Crystal & Functional & Remark & Barrier height Φ_Bn [eV] \\
\hline
I4/mmm Sr₂ZnN₂ (001) contacted by Fm3̄m Ir₂P (110) & ML-r2SCAN+rVV10 with HSE06 band edges & this method failed a lab check & 1.09 \\
P6₃/mmc GaS (0001) contacted by Immm Nb₃B₄ (001) & ML-r2SCAN+rVV10 with HSE06 band edges & this method failed a lab check & 1.01 \\
P3̄1m PbSb₂O₆ (101̄2) contacted by P6₃/mmc Co (101̄1) & ML-r2SCAN+rVV10 with HSE06 band edges & this method failed a lab check & 0.82 \\
Pm3̄m Mg₃NF₃ (100) contacted by P6₃/mmc Co (101̄1) & ML-r2SCAN+rVV10 with HSE06 band edges & this method failed a lab check & 2.55 \\
R3̄m NiBr₂ (0001) contacted by Pa3̄ PdAs₂ (100) & ML-r2SCAN+rVV10 with HSE06 band edges & this method failed a lab check & 1.24 \\
Fm-3m Au(111) on P-3m1 AgScSe2(0001) & ML-r2SCAN+rVV10 with HSE06 band edges & this method failed a lab check & 1.27 \\
P6₃/mmc BaAgSb (101̄0) contacted by Imm2 Cu₂GeTe₃ (121) & ML-r2SCAN+rVV10 with HSE06 band edges & this method failed a lab check & 0.68 \\
Im-3m Nb(110) on P-4m2 Si3Ge(112) [diamond structure (110)] & ML-r2SCAN+rVV10 with HSE06 band edges & this method failed a lab check & 0.35 \\